Machine-learning estimates, not calculations

Q: What does ML-predicted r²SCAN+rVV10 give for R-3m CuAlO2(11-20) on P63/mmc ScAl3C3(0001)?
A: The work of separation is 1.7 J/m².

Task: estimate the ML-predicted r²SCAN+rVV10 result for tetragonal Zr3Si(100) with a hexagonal Tm(10-10) overlayer.
Answer: work of separation 2.8 J/m²

Q: What does ML-predicted r²SCAN+rVV10 give for Fd-3m MgAl2O4(111) on Pbcm CaNb2O4(010)?
A: The work of separation is 2.9 J/m².

Q: What does ML-predicted r²SCAN+rVV10 give for zinc-blende ZnTe(111)A with a hexagonal NbN(10-10) overlayer (remark: this method failed a lab check: work of separation)?
A: The work of separation is 0.5 J/m².

Q: What does ML-predicted r²SCAN+rVV10 give for rhombohedral LiPb(11-20) with a γ′-Cu3Al(001) overlayer?
A: The work of separation is 1.7 J/m².

Task: estimate the ML-predicted r²SCAN+rVV10 result for P6322 Ni3N(0001) on Fm-3m SnTe(111) (remark: this method failed a lab check: work of separation).
Answer: work of separation 1.7 J/m²

Task: estimate the ML-predicted r²SCAN+rVV10 result for Pm-3m BaMoO3(100) on Fm-3m SrO(100) (remark: this method failed a lab check: work of separation).
Answer: work of separation 1.5 J/m²

Task: estimate the ML-predicted r²SCAN+rVV10 result for Fm-3m HfN(100) on Pm-3m SrTl(100).
Answer: work of separation 1.4 J/m²

Task: estimate the ML-predicted r²SCAN+rVV10 result for AlB2-type YSi2(10-10) with a monoclinic Ni3Sn4(100) overlayer.
Answer: work of separation 2.6 J/m²

Task: estimate the ML-predicted r²SCAN+rVV10 result for I4/mcm CuAl2(101) on Cmcm YGe(001).
Answer: work of separation 1.9 J/m²

Task: estimate the ML-predicted r²SCAN+rVV10 result for cubic InAs(110) with a cubic YZn(110) overlayer (remark: this method failed a lab check: work of separation).
Answer: work of separation 1.9 J/m²

Task: estimate the ML-predicted r²SCAN+rVV10 result for cubic YbHg(100) with a hexagonal TaB2(0001) overlayer.
Answer: work of separation 3.4 J/m²